At the ML-r2SCAN+rVV10 level, Cs1 O4 Pu1 (space group P4/nbm) shows a CBM effective mass of 2.9 m₀.
According to ML-DFT (r2SCAN), Al1 Ir1 O3 (space group P21/c) has a CBM effective mass of 2.17 m₀.